ML-r2SCAN with HSE06 band edges predicts that the interface between MgAg and Si(001) (remark: this method failed a lab check) has an n-type barrier height of 0.41 eV.
ML-r2SCAN+rVV10 gives bilayer V2PdSe6 (remark: this method failed a lab check) an ideal work of separation of 0.378 J/m².
ML-r²SCAN gives SrNiRhRu [I-4m2] a predicted bandgap energy of 0.00 eV.
ML-r²SCAN predicts that the (100) surface of AgAu5Zn2 [Immm] has an E_vac − E_F of 4.72 eV.